Estimates for ideal, clean interfaces

cubic Rh (110)/trigonal Ta2C (01-11) junction by ML-r2SCAN+rVV10 -> work of interfacial separation 4.71 J m⁻²
tetragonal Zr3Te (110)/cubic ScRh3 (100) junction by ML-r2SCAN+rVV10 -> work of interfacial separation 5.6 J m⁻²
cubic YB6 (110)/W (110) (Im-3m) junction by ML-r2SCAN+rVV10 -> work of interfacial separation 4.16 J m⁻²
hexagonal InGaO3 (0001)/cubic ThO2 (111) junction by ML-r2SCAN+rVV10 -> work of interfacial separation 1.38 J m⁻²
cubic Pd3Sn (111)/rhombohedral IrF3 (0001) junction by ML-r2SCAN+rVV10 (remark: this method failed a lab check: work of separation) -> work of interfacial separation 1.67 J m⁻²
cubic LuS (100)/cubic YIr2 (111) junction by ML-r2SCAN+rVV10 -> work of interfacial separation 2.44 J m⁻²
tetragonal Gd2BiO2 (103)/orthorhombic Ti6Ge5 (011) junction by ML-r2SCAN+rVV10 -> work of interfacial separation 2.26 J m⁻²
hexagonal YCu5 (10-10)/monoclinic MoTe2 (001) junction by ML-r2SCAN+rVV10 -> work of interfacial separation 1.48 J m⁻²